La5Bi2Rh3S15 (C2) (at 300 K) was studied in ML-DFT (r2SCAN), where its lattice thermal conductivity κ_l in the absence of isotopic disorder equals 1.16 W m-1 K-1. zirconium oxide phosphate (Zr₂O(PO₄)₂) (Cmce) was studied in ML-hybrid DFT (HSE06), where its estimated bandgap energy equals 6.05 eV.